# A fitted model's guesses (not simulated directly)

Mg(SO4)2 (#12) (300 K) was studied in ML-r²SCAN+U+rVV10, where its Wigner coherence term as a percentage of total κL equals 12.
Within ML-r²SCAN shifted to the HSE06 gap, RbBe2IO6 (#148) is found to have an Abbe value of 50.
VIrSi (#62) was studied in ML-r²SCAN, where its average sound velocity equals 3.6 km s⁻¹.
Within ML-r²SCAN, ScPtSi2 (#62) is found to have an interband imaginary permittivity ε″ at 0.75 eV of 25.
Within ML-r²SCAN, AmTa2F (#12) is found to have a Poisson ratio of 0.31.
Within ML-r²SCAN+rVV10, against HSE06's band edges, Ni at an interstitial site in Cu2Hg3SiS6 (#19) is found to have a depth of the defect's deepest level from the nearer band edge of 0.48 eV.
Within ML-r²SCAN, Y5TiZn6 (#71) is found to have an interband imaginary permittivity ε″ at 1 eV of 20.
Fr2Rb4O9 (#124) was studied in ML-r²SCAN+rVV10, where its effective electron mass in the c direction equals 4 mₑ.
Within ML-r²SCAN+rVV10 shifted to the HSE06 gap, EuBi3O4Cl4 (Pmm2) is found to have a Δn(589 nm) of 0.3.
Within ML-r²SCAN, Cu2Zn2Sn (#194) is found to have a DOS at EF of 0.24 per eV per atom.
Within ML-r²SCAN, Bi3Al5O12 (#230) is found to have an infrared intensity sum of 19747 km/mol.
Within ML-r²SCAN, Ni8Sb7Ge (#146) is found to have a cohesive energy (E_coh) of 3.8 eV atom⁻¹.